Estimates for ideal, clean interfaces

cubic CoSi(100) deposited on L12 HfIr3(110)
functional: estimated r²SCAN+rVV10
ideal work of separation: 4.5 J/m²

Pm-3m TmIn3(111) on P63/mmc Sm(0001)
functional: estimated r²SCAN+rVV10
ideal work of separation: 2.23 J/m²

orthorhombic FeAl3Si2(001) deposited on hexagonal NdGa2(10-12)
functional: estimated r²SCAN+rVV10
ideal work of separation: 2.69 J/m²

cubic LaSn3(100) deposited on cubic RuAl(110)
functional: estimated r²SCAN+rVV10
ideal work of separation: 2.82 J/m²